These calculated values have been blurred a little, so none is exact.

The approximate r²SCAN with HSE06 band edges result for the Schottky barrier to the conduction band of the ZrBi/ZnO(000-1) interface (remark: this method failed its lab check) is about -0.42 eV.
If approximate r²SCAN+rVV10 with HSE06 band edges is used for single-layer h-BN on a Hf(10-10) electrode, the resulting Schottky barrier to the conduction band is about 1.7 eV.
Note on an amorphous ZrO2/4H-SiC gate stack (remark: a learned potential made the glass; this method failed a lab check: barrier for electrons): ΔEc (ZrO2 minus 4H-SiC) with approximate r²SCAN with hybrid band edges is about 0.43 eV.
Within the approximate r²SCAN with HSE06 band edges approximation, the Schottky barrier to the conduction band for ScNi on GaN(0001) (remark: this method failed its lab check) takes the value 0.74 eV.
System: single-layer MoSSe (S side down) on a Ni(111) electrode (remark: this method failed a lab check: a barrier's change between two contacts, against spectra); functional: approximate r²SCAN+rVV10 with HSE06 band edges; Schottky barrier to the conduction band: about 1.01 eV.
Next is the Au(100) [Fm-3m]/SrZn2P2(0001) [P-3m1] interface (remark: this method failed a lab check: a barrier's change between two metals on one substrate), where approximate r²SCAN+rVV10 with HSE06 band edges puts the Schottky barrier to the conduction band at 0.77 eV.
The Schottky barrier to the conduction band obtained with approximate r²SCAN with HSE06 band edges for NiSi on InGaAs2(001) (remark: this method failed a lab check: a barrier's change between two contacts on one III–V crystal; this method failed a lab check: a barrier's change between two nitrides or other such compounds on Si or Ge) is about 0.4 eV.
The entry for the ScPt3/c-BN(001) interface (remark: this method failed its lab check) records the approximate r²SCAN with HSE06 band edges Schottky barrier to the conduction band as 2.5 eV.
With exchange and correlation described by approximate r²SCAN with HSE06 band edges, the Schottky barrier to the conduction band for the ScIr2/c-BN(001) interface (remark: this method failed its lab check) is 4.3 eV.
